Estimates for ideal, clean interfaces

Crystal & Method & Remark & W_sep [J/m^2] \\
\hline
monoclinic barium orthotitanate (10-1) with a monoclinic indium niobate (110) overlayer & surrogate r2SCAN+rVV10 & - & 1.5 \\
cubic cobalt aluminate (110) with a cubic magnesium aluminate (110) overlayer & surrogate r2SCAN+rVV10 & - & 4.3 \\
antimony(0001) on a tantalum(V) nitride (011) (pseudobrookite type) substrate & surrogate r2SCAN+rVV10 & this method failed its lab check & 0.5 \\
tetragonal strontium hydride bromide (001) with a hexagonal thulium(0001) overlayer & surrogate r2SCAN+rVV10 & this method failed a lab check: work of separation & 0.7 \\
orthorhombic K2PtS2(011) with a cubic rubidium calcium fluoride (110) overlayer & surrogate r2SCAN+rVV10 & - & 0.5 \\
cubic lanthanum nitride (100) with a tetragonal Pd4Se(001) overlayer & surrogate r2SCAN+rVV10 & this method failed a lab check: work of separation & 2.9 \\
trigonal hafnium diselenide (0001) with a cubic cobalt(II) oxide (100) overlayer & surrogate r2SCAN+rVV10 & - & 0.7 \\
tetragonal Sr4As2O(101) with a hexagonal tantalum disulfide (0001) overlayer & surrogate r2SCAN+rVV10 & this method failed a lab check: work of separation & 1.1 \\
cubic VRh3(110) with a tantalum nitride (11-20) (P-6m2) overlayer & surrogate r2SCAN+rVV10 & - & 4.1 \\
tetragonal Cs2HgO2(001) with a cubic tantalum(110) overlayer & surrogate r2SCAN+rVV10 & this method failed a lab check: work of separation & 0.4 \\
Fm-3m NbN(100) on Cc Ga2S3(010) & surrogate r2SCAN+rVV10 & this method failed a lab check: work of separation & 1 \\
hexagonal Yb3Si5(10-11) with a cubic nickel(100) overlayer & surrogate r2SCAN+rVV10 & - & 3.7 \\
titanium disilicide (001) (Cmcm) with a hexagonal hafnium(0001) overlayer & surrogate r2SCAN+rVV10 & - & 4.2 \\
P4/mbm Ta3B2(110) on Fm-3m CaTe(100) & surrogate r2SCAN+rVV10 & this method failed a lab check: work of separation & 1.4 \\
cubic germanium(100) with an orthorhombic Ba3P4(110) overlayer & surrogate r2SCAN+rVV10 & - & 1.2 \\
rhombohedral diyttrium carbide (10-14) with an orthorhombic tungsten diphosphide (010) overlayer & surrogate r2SCAN+rVV10 & - & 2.4 \\